tetragonal TiAlN2(001) [rock salt (100)] deposited on cubic BaSnO3(100) by ML-r²SCAN+rVV10 (remark: this method failed a lab check) -> work of separation 3.57 J m⁻²
Y2WO6 (P212121), C on O's site by ML-HSE06 (remark: further charges may be stable) -> transition level ε(1+/0) measured from the VBM 3.42 eV
monolayer h-BN on Pd(110) by ML-r²SCAN+rVV10 with HSE06 band edges (remark: this method failed a lab check) -> electron injection barrier 2.69 eV
monoclinic In2Si3N6 (Cm, no. 8) by ML-r2SCAN -> incompressibility 167 GPa
Al host with Zn solute at T = 800 K by ML-r2SCAN -> grain boundary segregation free energy -0.16 eV
amorphous S38Te50In12 by ML-r²SCAN with HSE06's shift (remark: a learned potential made the glass; this method failed a lab check) -> predicted optical band gap E_g from the Tauc plot 0.64 eV
interface of CdS0.125Te0.875 with Hg0.375Cd0.625Se0.5625Te0.4375, (110) orientation, at the in-plane lattice constant of CdTe by ML-HSE06 with spin–orbit coupling (remark: this method failed a lab check) -> conduction band offset of the second layer with respect to the first layer -0.75 eV
hexagonal K2O2 (P6_3/mmc, no. 194) by ML-rev-vdW-DF2 -> formation enthalpy -1.16 eV atom⁻¹
monoclinic CaMgMo2W2O14 (P2_1/c, no. 14) by ML-r²SCAN+rVV10 -> formation enthalpy -2.49 eV atom⁻¹
rhombohedral Cs3Sc2Cl9(10-11) (R-3c, no. 167), from the bulk band edges by ML-HSE06 -> IP 7.99 eV
MnFeCoNi (F-43m), neutral Mn vacancy, Mn-rich by ML-r2SCAN -> formation energy E_f 2.04 eV
Sb3Ni electrode on amorphous Al2O3 by ML-r2SCAN (remark: a learned potential made the glass) -> unrelaxed work of separation 0.21 J m⁻²
face-centered cubic Pd(100)/hexagonal BeO(10-10) by ML-r²SCAN+rVV10 with HSE06 band edges (remark: this method failed a lab check) -> electron injection barrier 5.56 eV
hexagonal NaDyPb(10-14) (P6_3/mmc, no. 194) by ML-r2SCAN -> WF 3.33 eV
monolayer ZrS2 in contact with NiSi2(111) by ML-r²SCAN+rVV10 with HSE06 band edges (remark: this method failed a lab check) -> electron injection barrier 0.41 eV
amorphous Ge36Si22Te36S6 by ML-r²SCAN+D3 (remark: a learned potential made the glass) -> energy of formation per atom 0.05 eV atom⁻¹